## GeBi2Se4 (R-3m), (0001) surface
ML-r2SCAN+rVV10 results
IP: 5.87 eV

## ML GeS/Nb2CS2 interface
ML-r2SCAN+rVV10 with HSE06 band edges results
remark: this method failed a lab check
Schottky barrier height for electrons: 2.15 eV

## monoclinic yttrium oxytungstate
ML-r²SCAN results
B0: 163 GPa

## CoTc2 (R-3m)
ML-r²SCAN results
predicted energy band gap: 0.00 eV

## CrP2/ZnS (110)
ML-r²SCAN results
interfacial energy σ: 1.49 J/m^2

## amorphous SiO2/HfO2 gate stack with 50% B–50% Ge oxide dipole layer
ML-r²SCAN results
remark: a learned potential made the glass; this method failed a lab check; the HfO2 is largely crystalline
Vth change: -0.146 V

## TiAl2Ag2Te5Se2 (C2/m)
ML-r2SCAN+rVV10 results
shear modulus: 12.9 GPa

## Cr8In3H5 (R-3m), (10-14) slab
ML-r2SCAN+rVV10 results
work function φ: 4.19 eV